Read every value below as a machine-learned estimate of what the stated method would give, not as a calculation or measurement. Some random noise has been added.

Note that the ML-HSE06 binding energy for germanium containing La on the Ge sublattice and the Nb interstitial as nearest neighbours (remark: all defects neutral) is 2.26 eV.
What does ML-HSE06 give for the complex binding energy (sum of the two neutral formation energies minus that of the neutral pair) of a pair of adjacent defects in silicon comprising an extra Pd atom between lattice sites and La on the Si sublattice? 2.1 eV.
The ML-HSE06 number for the pair binding energy (energy of the isolated neutral defects minus that of the neutral pair) of substitutional As on the Ge site adjacent to substitutional Al in germanium is about 1.96 eV.
The ML-HSE06 total cluster binding energy for a complex of one vacancy and one Bi and three Be on adjoining lattice sites in germanium (remark: all defects neutral) is about 3.9 eV.
For a defect pair in Ge with an extra Pd atom between lattice sites next to Al at an interstitial site, the neutral binding energy (referenced to the two isolated neutral defects, positive if pairing is favoured) expected from ML-HSE06 is 1.3 eV.
Based on ML-HSE06, the pair stabilization energy (energy saved by combining two neutral defects into a neutral complex) for the Ni_i defect immediately neighbouring a single Mn interstitial in SiGe is estimated at 1.1 eV.
